# Surrogate-model predictions for real and hypothetical materials

When Y2GeTe4 [C2/m] (T/K = 300) is calculated with ML-r²SCAN+rVV10, the percent 4-phonon contribution to τ⁻¹ of heat-carrying phonons is 13.6.